Predictions of a model fitted to DFT for possibly hypothetical materials (not first-principles results):

Compound  Space group  Method  Reflectance trough wavelength [nm]
tetragonal Sr2CaPt3Bi4  P-4m2, No. 115  ML-r2SCAN+rVV10  564
Mn2PtSi  F-43m  ML-r2SCAN  566
cubic MgHfIrCu  F-43m, No. 216  ML-r2SCAN  531
hexagonal SrYbRh4Ge2  P-6m2, No. 187  ML-r2SCAN  534
orthorhombic Ti4Fe2Pd  Cmcm, No. 63  ML-r2SCAN  466
La2CoCu3  Fmm2  ML-r2SCAN  507
rhombohedral Cu5Pt2C3  R-3m, No. 166  ML-r2SCAN  494
tetragonal Hf16Sb21Te3Pt8  P-4m2, No. 115  ML-r2SCAN  527
Sr2Rh3PtGe4  I4/mmm  ML-r2SCAN  479
cubic Pr3YGa3Pd8Pb  Fm-3m, No. 225  ML-r2SCAN  468
NiAuPdZn  P63/mmc  ML-r2SCAN  555
tetragonal CuCd2AsS2  I-4m2, No. 119  ML-r2SCAN  541